compound	space group	functional	result
EuFrO$_{8}$P$_{2}$Rb$_{2}$	P2, monoclinic	ML-r2SCAN	ion-clamped dielectric constant 2.96
Bi2TiO5	Cmc21	ML-HSEsol	ion-clamped dielectric constant 4.77
AgGaS2	Pmn21	ML-r2SCAN	high-frequency dielectric constant ε$_{∞}$ (r2SCAN) 6.96
AgCaLaS$_{3}$	Pnma, orthorhombic	ML-HSE06	ion-clamped dielectric constant 5.98
ordered Cd$_{0.5}$Zn$_{0.5}$O	Pmn2$_{1}$, orthorhombic	ML-r2SCAN	high-frequency dielectric constant ε$_{∞}$ (r2SCAN) 5.91
CoGa$_{2}$O$_{24}$P$_{3}$W$_{4}$	P$\bar{1}$, triclinic	ML-HSE06, on the structure from r2SCAN	ion-clamped dielectric constant 3.67
AlCo$_{3}$MgNiO$_{8}$	I4mm, tetragonal	ML-HSE06	ion-clamped dielectric constant 4.70
Bi$_{2}$CuO$_{12}$Te$_{4}$	P2$_{1}$/c, monoclinic	ML-HSE06	ion-clamped dielectric constant 4.31
ordered Sr$_{2}$Ta$_{0.5}$Nb$_{0.5}$FeN$_{4}$	P$\bar{1}$, triclinic	ML-r2SCAN	high-frequency dielectric constant ε$_{∞}$ (r2SCAN) 7.37
Ca$_{3}$Cu$_{3}$S$_{9}$Sm$_{2}$Y	Cmcm, orthorhombic	ML-HSE06	ion-clamped dielectric constant 6.00
AsCu$_{6}$Mg$_{4}$O$_{12}$Ta	C2/m, monoclinic	ML-r2SCAN	high-frequency dielectric constant ε$_{∞}$ (r2SCAN) 5.14
AgCaO$_{5}$V	I2$_{1}$3, cubic	ML-r2SCAN	ion-clamped dielectric constant 5.59
Be15PbSi16As32	I-4	ML-r2SCAN	ion-clamped dielectric constant 11.3
Ca$_{2}$CuHgO$_{4}$	P4/mmm, tetragonal	ML-r2SCAN and HSE06	ion-clamped dielectric constant 4.60
Rb4Nd3BiF16	P-1	ML-r2SCAN	ion-clamped dielectric constant 2.37
CaNiSi2O6	C2/c	ML-HSE06	ion-clamped dielectric constant 3.05